Estimates, from a fitted model

Columns: ML-estimated band gap [electronvolts]; ML-estimated formation enthalpy per atom [eV/atom]
K₀.₉₆Li₀.₀₄F = 10.43 -2.96
CdGa0.1Mn0.9S2 = 2.78 -0.88
KCdSb = 0.33 -0.46
AgGeAsSe = 0.93 -0.14
Mo₀.₂₆W₀.₇₄Se₀.₄S₁.₆ = 1.95 -0.88
Cd₀.₁Zn₀.₉AgAs = 0.48 -0.13
PbCl₁.₈₈F₀.₁₂ = 4.40 -1.31
AgGdSO = 2.53 -2.13